Estimates, from a fitted model

ML-estimated formation enthalpy [eV/atom]:
V2O, -1.47
Eu3GdSiO8, -3.51
Cu3Br2O2, -0.68
AgCoSe2, -0.29
Co2As5, -0.25
CsCl2Br [R-3m], -1.27
Nd2NI3, -1.74
RuSe0.05S1.87, -0.70
KAlH2CO5, -2.06
C6I4O2, 0.03
K2Cu2O3, -1.20
strontium nitride (Sr3N2), -0.70
BaLu2NiS5, -1.91
SrCu37As11, -0.09
BIr, -0.23
LaSn1.42Pb1.58 [Pm-3m], -0.59
PtC2, 0.34
Ti2Ce3, -0.08
FeBr, -0.57
GdFeSe3, -1.22
Ho2Fe6Co5O18, -1.98
Ti0.89Ta0.11Se, -1.19
Cl5Te, -0.58
SeI, 0.02
CaCeO3 [Pnma], -3.56
SrAlSiO4F, -3.55
RbPd2F5, -1.93
MnI [P4_2/ncm], -0.49
Ni2MoSe, -0.27
La4V3O12, -3.28
K3Ba2CoBi3S9, -1.14
Sn3O8N2, -1.07